Estimates for ideal, clean interfaces

crystal	method	work of interfacial separation [J/m2]
Cs(110) [Im-3m] covered by MoB(001) [I41/amd]	ML-estimated r2SCAN+rVV10	1.05